Estimated by a model fitted to DFT

Crystal & Case & Method & Remark & Result \\
\hline
HfO2 & I(i)^+3, polar orthorhombic & estimated r2SCAN & - & long-range migration barrier 1.6 eV \\
monoclinic ZrO2 & Zn at a Zr site next to an extra, interstitial N atom & estimated HSE06 & shallow levels aren't counted & transition level above valence band (0/-1) 2.67 eV \\